# Surrogate-model predictions

## Mn₃SiO₈ (space group P-3m1, trigonal), Si antisite on the Mn site, in the growth environment that most promotes this defect
ML-r2SCAN with HSE06 band edges results
remark: further charges may be stable
formation energy with Fermi level in mid gap: 1.35 eV

## Ge(001) contacted by ScPt
ML-r2SCAN with HSE06 band edges results
remark: this method failed a lab check
electron barrier: 0.30 eV

## Sr₅Si₃ (space group P6₃/mcm, hexagonal), neutral Si vacancy, Si-rich regime
ML-r²SCAN results
defect formation energy: 1.00 eV

## Cu(111)/Sr-terminated orthorhombic perovskite-structured SrZrO₃(101) stack
ML-r2SCAN+rVV10 with HSE06 band edges results
electron barrier: 1.99 eV

## Sn(100)/tugarinovite-structured MoO₂(−101) stack
ML-r2SCAN+rVV10 results
remark: this method failed a lab check
work of separation: 0.60 J/m²

## monolayer GaS on 1T-TaSe2
ML-r2SCAN+rVV10 results
unrelaxed work of separation: 0.26 J/m²

## junction between InAlAs (In content 81.25%) and InAlAs (In content 62.5%) (substrate: GaSb(110))
ML-HSE06 with spin–orbit coupling results
remark: this method failed a lab check
electron barrier from the first layer into the second: 0.15 eV

## Hf₂RhIrAs₂ (space group Pm, monoclinic), N atom occupying an As lattice site, in the growth environment that most promotes this defect
ML-r2SCAN with HSE06 band edges results
remark: further charges may be stable
formation energy with Fermi level in mid gap: 5.93 eV